# Machine-learning estimates for possibly hypothetical materials

When Pd2NiV6Mg10O21 (No. 65) is calculated with ML-r2SCAN+U shifted to the HSE06 gap, the Abbe value is 8.9.
When HgCaCs2Cl6 (No. 225) is calculated with ML-r2SCAN+rVV10 shifted to the HSE06 gap, the Abbe value is 34.0.